A machine-learned model estimated all of the following values to approximate the stated functional; they are not calculations or measurements. Some random noise has been added.

If estimated HSE06 is used for the vacancy-dopant cluster Sb4V in Ge (Fd-3m) with a single Pt interstitial attached, the resulting interstitial trapping energy (energy before capture minus energy after, neutral charge states throughout) is 1.74 eV.
For interstitial H at the plane of contact between Rh and Si(001) (remark: an idealized interface), the interfacial segregation energy at the estimated r2SCAN level of theory is about -1.27 eV.
For a system consisting of an extra Al atom between lattice sites and S on the N sublattice on neighbouring sites in BN (F-43m), the estimated HSE06 neutral-pair binding energy is 0.5 eV.
Our estimated HSE06 estimate of the pairing energy (isolated neutral defects minus neutral pair, positive if bound) for a single Ni atom replacing Ge and interstitial Ru on neighbouring sites in SiGe (F-43m) is 2.1 eV.
For the Ag(111)/Ti-ended Mn5Si3-type Ti5Si3(0001) interface after the addition of 12.5 atoms/nm² of O (remark: not checked against measurements), estimated r2SCAN gives the relaxed separation energy per unit area as 0.4 J/m2.
The short answer is that the estimated r2SCAN best-site segregation energy for one Si atom in place of a host Ge atom placed at the amorphous SiO2-on-Ge(001) interface (remark: an idealized interface; a learned potential made the glass) is -1.6 eV.
For the Ga-on-Ge substitution at the interface of NiGe (MnP type) on Ge(001) (remark: an idealized interface), the segregation energy (final minus initial energy as the dopant leaves the semiconductor interior for the best interface site) at the estimated r2SCAN level of theory is about -0.3 eV.
Going by estimated HSE06, the neutral-pair binding energy (positive when the pair is more stable than its separate neutral parts) for Mo at a site normally held by Hf adjacent to an interstitial Pd atom in HfO2 (Pca21) should be about 5.3 eV.
Result for RuAl(110) on fluorite-type CaF2(110) with 1.2e15 atoms/cm² of H where the two meet (remark: not checked against measurements), estimated r2SCAN level, work of separation: 0.3 J/m².
The estimated HSE06 prediction for the binding energy (drop in energy from two distant neutral defects to one neutral pair) of SiGe, ordered as zinc blende (the real alloy is random) containing vanadium occupying one Si site and substitutional Cu on the Ge site as nearest neighbours is 1.6 eV.
The value we adopt for the estimated HSE06 pair binding energy of the 1NN complex of Te on the N sublattice with substitutional Re on the Ga site in wurtzite GaN (remark: all defects neutral) is 1.3 eV.
If you need the dopant segregation energy (best interface site relative to the semiconductor interior, negative if the interface is preferred) for Sn on a host lattice site at the interface of Pd on Si(001) (remark: an idealized interface), estimated r2SCAN gives -0.6 eV.
The short answer is that the estimated r2SCAN dopant segregation energy (best interface site relative to the semiconductor interior, negative if the interface is preferred) for interstitial C at the Si(110) face beneath a layer of SrGe (relaxed from COD 2311053) (remark: an idealized interface) is -2.2 eV.
